# Estimates from a network trained on simulations for known or invented materials

We ran ML-r2SCAN with HSE06 band edges on substitutional lithium on the cadmium site in ZrCdN$_2$ [R$\bar{3}$m, no. 166] (remark: further charges may be stable) and found that its E(-1/0) - E$_{VBM}$ is 0.0 eV.

When substitutional magnesium on the yttrium site in CuYSe$_2$ [C2/m, no. 12] is calculated with ML-DD-RSH-CAM (remark: further charges may be stable), the E(-1/0) - E$_{VBM}$ is 0.1 eV.

When interstitial N in YN [Fm-3m] is calculated with ML-HSE06 hybrid DFT (remark: further charges may be stable), the E(-1/0) - E$_{VBM}$ is 0.9 eV.

We ran ML-r2SCAN with HSE06 band edges on substitutional iron on the selenium site in SiO$_4$Se [P2$_1$, no. 4] (remark: further charges may be stable) and found that its E(-1/0) - E$_{VBM}$ is 2.5 eV.

We ran ML-DD-RSH-CAM on substitutional bromine on the sulfur site in NbAgRb$_2$S$_4$ [Fddd, no. 70] (remark: further charges may be stable) and found that its E(-1/0) - E$_{VBM}$ is 3.4 eV.

When substitutional iron on the zinc site in ZnSrF$_4$ [Cmc2$_1$, no. 36] is calculated with ML-r2SCAN with HSE06 band edges (remark: further charges may be stable), the E(-1/0) - E$_{VBM}$ is 6.5 eV.

We ran ML-HSE06 hybrid DFT on substitutional nitrogen on the sulfur site in AgPS [Pnma, no. 62] (remark: further charges may be stable) and found that its E(-1/0) - E$_{VBM}$ is 0.2 eV.

We ran ML-HSE06 hybrid DFT on substitutional nitrogen on the oxygen site in zirconium silicate (ZrSiO$_4$) [I4$_1$/a, no. 88] (remark: further charges may be stable) and found that its E(-1/0) - E$_{VBM}$ is 2.4 eV.

We ran ML-HSE06 hybrid DFT on a missing copper atom in CuBaGe$_2$P$_3$ [P2$_1$/m, no. 11] (remark: further charges may be stable) and found that its E(-1/0) - E$_{VBM}$ is 0.0 eV.

We ran ML-r2SCAN with HSE06 band edges on substitutional lithium on the calcium site in alpha-calcium silicon nitride (remark: further charges may be stable) and found that its E(-1/0) - E$_{VBM}$ is 0.6 eV.

When an antimony interstitial in ordered In$_{0.5}$Al$_{0.5}$Sb [I$\bar{4}$2d, no. 122] is calculated with ML-r2SCAN+rVV10 with HSE06 band edges (remark: further charges may be stable), the E(-1/0) - E$_{VBM}$ is 0.8 eV.

When substitutional germanium on the arsenic site in ScAsS$_3$ [Pnma, no. 62] is calculated with ML-HSE06 hybrid DFT (remark: further charges may be stable), the E(-1/0) - E$_{VBM}$ is 0.6 eV.

We ran ML-HSE06 hybrid DFT on a missing rubidium atom in YLa$_2$Rb$_3$Se$_6$ [C2/m, no. 12] (remark: further charges may be stable) and found that its E(-1/0) - E$_{VBM}$ is 0.3 eV.

When an oxygen antisite on the fluorine site in Ra$_4$OF$_6$ [P4$_2$/nmc, no. 137] is calculated with ML-HSE06 hybrid DFT (remark: further charges may be stable), the E(-1/0) - E$_{VBM}$ is 1.7 eV.

We ran ML-HSE06 hybrid DFT on N on As's site in SrZn2As2 [P-3m1] (remark: further charges may be stable) and found that its E(-1/0) - E$_{VBM}$ is 1.0 eV.

When a thallium antisite on the indium site in In$_3$TlTe$_3$ [Pnnm, no. 58] is calculated with ML-DD-RSH-CAM (remark: further charges may be stable), the E(-1/0) - E$_{VBM}$ is 0.4 eV.